Estimates, from a fitted model

# ML-estimated thermal conductivity [W/(m K)]; ML-estimated linear thermal expansion coefficient [10⁻⁶/K]; ML-estimated Young's modulus [gigapascals]; ML-estimated formation enthalpy per atom [eV/atom]
LaAgSe2 (I41md) | 0.9 14.8 62 -1.5
Gd1.7Ho0.3O7Si2 | 2.5 6.0 150 -3.6
ZnAlP2 (I-42d) | 14 5.6 130 -0.59
GaSi2Te5 (I4/mcm) | 1.8 15.4 28 -0.25
Ni2S3 | 9 12.3 120 -0.43
Ni2Ge | 22 14.7 130 -0.31